Machine-learning estimates, not calculations

monoclinic HfO2, Ta_Hf-W_Hf complex / estimated HSE06 / complex binding energy for total charge 0: 0.11 eV
cubic GaP, substitutional O on the P site directly beside one Na atom in place of a host Ga atom / ML-estimated HSE06 / binding energy of the complex formed via Na_Ga(-2) + O_P(+1) → Na_Ga–O_P(-1): 2.19 eV
4H-SiC in P63mc, single O interstitial and Sc occupying one Si site on neighbouring sites / ML-predicted HSE06 / binding energy for all-neutral constituents: 1.33 eV
bulk 2H-WSe2, F on Se's site next to Re on W's site / ML-HSE06 / binding energy for F_Se(-1) + Re_W(0) → F_Se–Re_W(-1): 0.59 eV
cuprite (Cu2O), 1NN complex of the Si_Cu substitutional defect with the Li-on-Cu substitution / estimated HSE06 / complex binding energy with E_F at mid-gap: 0.19 eV
zinc-blende InP, tantalum at an indium site paired with a Ni_i interstitial / ML-predicted HSE06 / energy lowering upon pairing, Ta_In(+1) + Ni_i(0) → Ta_In–Ni_i(+1): 0.2 eV
rutile GeO2, F_i defect next to Nb substituting for Ge / surrogate HSE06 / binding energy (positive if they attract) (Nb_Ge(+1) + F_i(-1) → Nb_Ge–F_i(0)): 0.88 eV
Hf0.5Zr0.5O2 in hafnia's polar orthorhombic form, with Hf and Zr in alternate (001) planes, complex of a Mg atom occupying a Zr site and Na in place of one Hf atom / surrogate HSE06 / energy gain upon Mg_Zr(+1) + Na_Hf(0) → Mg_Zr–Na_Hf(+1): 1.36 eV
c-Si, nearest-neighbour pair of one Pd atom in place of a host Si atom and the As-on-Si substitution / surrogate HSE06 / binding energy with the Fermi level at the valence band's top: 0.05 eV
β-Ga2O3 in C2/m, nickel interstitial beside an extra, interstitial gallium atom / ML-estimated HSE06 / binding energy evaluated at the host's own trapped hole's level: -1.7 eV
monoclinic ZrO2, one O atom in an interstitial position as a nearest neighbour of an extra Fe atom between lattice sites / estimated HSE06 / binding energy for Fe_i(+1) + O_i(-2) → Fe_i–O_i(-1): 0.72 eV
2H-MoS2 in P63/mmc, nitrogen replacing a sulfur atom paired with a tin atom occupying a molybdenum site / ML-predicted HSE06 / pair binding energy (N_S(0) + Sn_Mo(0) → N_S–Sn_Mo(0)): 0.24 eV
low quartz (SiO2), Li_i-Na_i pair / estimated HSE06 / binding energy (positive if they attract) (between neutral defects): 3.48 eV
zinc-blende GaAs, Sc on Ga's site next to Te on As's site / estimated HSE06 / binding energy of the neutral pair: 0.09 eV
wurtzite AlN, iron at an aluminum site paired with a nitrogen atom at an interstitial site / estimated HSE06 / equilibrium binding energy at mid-gap: 1.05 eV
wurtzite GaN, complex of interstitial Ga and a Na interstitial / ML-HSE06 / binding energy (attraction positive) for Ga_i(+1) + Na_i(+1) → Ga_i–Na_i(+2): -0.15 eV